Values estimated by a neural network for real and hypothetical materials:

compound, space group, functional, C11 [GPa]
Sc3MgAlTe7, Cccm, ML-r2SCAN+rVV10, 77
Ge3Li2Na4S3Se6, "P4/nmm, tetragonal", ML-r2SCAN meta-GGA, 43
F2H8N2O6P2, "C2/c, monoclinic", ML-r2SCAN+rVV10, 45
Ba4IrGa12, Pm-3, ML-r2SCAN meta-GGA, 88
InRu7Sr2, "P-4m2, tetragonal", ML-r2SCAN meta-GGA, 208
SrPr5CdIr3O18, P-4m2, ML-r2SCAN+U and PBEsol+U, 231
CsCl-type CdDy, -, ML-r2SCAN meta-GGA, 78
AuNZr2, "R3m, rhombohedral", ML-r2SCAN meta-GGA, 283
Ca4Ta2Sb, I41/amd, ML-r2SCAN meta-GGA, 84
AgGa2LaRh, "P4/nmm, tetragonal", ML-r2SCAN meta-GGA, 146
Sr2PdAl3, Fmmm, ML-r2SCAN meta-GGA, 72
Mg4AgZn5, P4/mmm, ML-r2SCAN meta-GGA, 71
BiGaTe, "R-3m, rhombohedral", ML-r2SCAN meta-GGA, 51
YbRu4Sb12, Im-3, ML-r2SCAN meta-GGA, 197
Ir4La9Ru3Sn6Ti2, "Pmma, orthorhombic", ML-r2SCAN meta-GGA, 133
AlCaMnNi, "F-43m, cubic", ML-r2SCAN meta-GGA, 106
Al2BiO4, "P4/nnc, tetragonal", ML-r2SCAN meta-GGA, 154
Y3Rh8B6, P4/nbm, ML-r2SCAN meta-GGA, 375
La2MgPd2, "P4/mbm, tetragonal", ML-r2SCAN meta-GGA, 85
Ge4H6O6, P-1, ML-r2SCAN+rVV10, 38
Au2C4Se, "P42/mcm, tetragonal", ML-r2SCAN meta-GGA, 194
ErNaSi4, "F-43m, cubic", ML-r2SCAN meta-GGA, 120
Al8Pt16V3W24Y21, "Cmcm, orthorhombic", ML-r2SCAN meta-GGA, 242
Rh2PtGa, P4/mmm, ML-r2SCAN meta-GGA, 331